# Values estimated by a neural network for real and hypothetical materials (not calculations)

Bi(0001)/Si-ended La$_{2}$SiO$_{5}$(010) interface
functional: ML-r2SCAN+rVV10 with HSE06 band edges
electron Schottky barrier: 2.64 eV